According to ML-r2SCAN with HSE06 band edges, a Ge vacancy in Ag4BaGe2Te7 (space group Cc, monoclinic) (remark: further charges may be stable) has a trap level E_t − E_v (+1/0) of 0.19 eV.
At the ML-HSE06 level, V2MoTe6 (space group C2/m) shows an estimated bandgap of 0.00 eV.
According to ML-r²SCAN, CaMnMgVTe4 (space group Cmc21, orthorhombic) has an estimated bandgap of 1.02 eV.
At the ML-r²SCAN level, Ti2Fe3Si2 (space group R3m, rhombohedral) (remark: without LO-TO splitting) shows a highest-frequency Γ mode without LO–TO splitting of 418 cm⁻¹.